ML estimates (not first-principles results)

Calculations on amorphous GaLuO3 on Si with ML-r²SCAN with hybrid band edges (remark: a learned potential made the glass; this method failed a lab check) yield a conduction band offset of the insulator with respect to the semiconductor of 0.65 eV. Calculations on the amorphous Si2Nb2O9/InP insulator-semiconductor interface with ML-r²SCAN with hybrid band edges (remark: a learned potential made the glass; this method failed a lab check) yield a conduction band offset of the insulator with respect to the semiconductor of 1.76 eV. With ML-r²SCAN with hybrid band edges, we obtain for the amorphous Zr0.7Er0.3O1.85/Ge insulator-semiconductor interface (remark: a learned potential made the glass; this method failed a lab check; 4f levels left out) a conduction band offset of the insulator with respect to the semiconductor of 2.36 eV. With ML-r²SCAN with hybrid band edges, we obtain for the amorphous Nb0.6Hf0.4O1.4N0.6/GaSb insulator-semiconductor interface (remark: a learned potential made the glass; this method failed a lab check) a conduction band offset of the insulator with respect to the semiconductor of 0.59 eV. With ML-r²SCAN with hybrid band edges, we obtain for the amorphous Zr0.9Sc0.1O1.95/InGaAs2 insulator-semiconductor interface (remark: a learned potential made the glass; this method failed a lab check) a conduction band offset of the insulator with respect to the semiconductor of 2.35 eV. With ML-r²SCAN with hybrid band edges, we obtain for the amorphous Nb0.8Ba0.2O2.2/Si insulator-semiconductor interface (remark: a learned potential made the glass; this method failed a lab check) a conduction band offset of the insulator with respect to the semiconductor of 0.43 eV. Calculations on the amorphous Ti0.8Y0.2O1.63N0.18/GaN insulator-semiconductor interface with ML-r²SCAN with hybrid band edges (remark: a learned potential made the glass; this method failed a lab check) yield a conduction band offset of the insulator with respect to the semiconductor of 0.55 eV. Calculations on amorphous Ta0.6Nd0.4O2.1 on 4H-SiC with ML-r²SCAN with hybrid band edges (remark: a learned potential made the glass; this method failed a lab check; 4f levels left out) yield a conduction band offset of the insulator with respect to the semiconductor of 0.35 eV. Calculations on the amorphous B0.8Ti0.2O1.6/monolayer MoTe2 insulator-semiconductor interface with ML-r²SCAN with hybrid band edges (remark: a learned potential made the glass; this method failed a lab check) yield a conduction band offset of the insulator with respect to the semiconductor of 1.15 eV. With ML-r²SCAN with hybrid band edges, we obtain for amorphous Lu0.8Hf0.2O1.6 on Ge (remark: a learned potential made the glass; this method failed a lab check) a conduction band offset of the insulator with respect to the semiconductor of 2.74 eV. With ML-r²SCAN with hybrid band edges, we obtain for the amorphous La0.7In0.3O1.5/GaN insulator-semiconductor interface (remark: a learned potential made the glass; this method failed a lab check) a conduction band offset of the insulator with respect to the semiconductor of 0.48 eV. With ML-r²SCAN with hybrid band edges, we obtain for the amorphous Zr0.7Mg0.3O1.7/Ge insulator-semiconductor interface (remark: a learned potential made the glass; this method failed a lab check) a conduction band offset of the insulator with respect to the semiconductor of 2.43 eV. With ML-r²SCAN with hybrid band edges, we obtain for amorphous Nb0.6Ti0.4O1.4N0.6 on 4H-SiC (remark: a learned potential made the glass; this method failed a lab check) a conduction band offset of the insulator with respect to the semiconductor of -0.82 eV. With ML-r²SCAN with hybrid band edges, we obtain for the amorphous TiO1.71N0.19/monolayer MoSe2 insulator-semiconductor interface (remark: a learned potential made the glass; this method failed a lab check) a conduction band offset of the insulator with respect to the semiconductor of -0.06 eV. Calculations on the amorphous Ge0.8Hf0.2O2/GaN insulator-semiconductor interface with ML-r²SCAN with hybrid band edges (remark: a learned potential made the glass; this method failed a lab check) yield a conduction band offset of the insulator with respect to the semiconductor of 1.23 eV. Calculations on the amorphous Si0.6Ca0.4O1.6/monolayer MoS2 insulator-semiconductor interface with ML-r²SCAN with hybrid band edges (remark: a learned potential made the glass; this method failed a lab check) yield a conduction band offset of the insulator with respect to the semiconductor of 3.16 eV.